{"formula": "RbLi4S3(103) surface", "sg": "P4/mmm", "xc": "ML-DFT-r2SCAN", "work function [eV]": 4.06}
{"formula": "ZnScGaO4", "sg": "Imma", "case": "at 300 K", "xc": "ML-r2SCAN+U", "monoisotopic lattice thermal conductivity [W/(m K)]": 14.6}
{"formula": "two-layer Cd2WS4 slab", "xc": "ML-r2SCAN+rVV10", "remark": "this method failed a lab check", "interlayer separation energy [J m⁻²]": 0.346}
{"formula": "La2ZrAl", "sg": "P2_1/m", "xc": "ML-DFT-r2SCAN", "bulk elastic modulus [GPa]": 45.6}
{"formula": "Mo3Zn3C", "sg": "Fd-3m", "xc": "ML-DFT-r2SCAN", "orientation-averaged linear expansion coefficient α(300 K) [ppm/°C]": 8.3}
{"formula": "NaGaSb4(101) surface", "sg": "Pnma", "xc": "an ML model of the study of adsorption in HSE06 (starting from r2SCAN's structures)", "adsorption energy E_ads of CO calculated with the HSE06 hybrid functional [eV]": -0.14}
{"formula": "RbMnP2Se5S2", "sg": "Cc", "xc": "ML-r2SCAN+rVV10", "conduction-band effective mass [m0]": 1.78}
{"formula": "Co2ScGa(111) surface", "sg": "P4/nmm", "xc": "ML-DFT-r2SCAN", "work function [eV]": 3.87}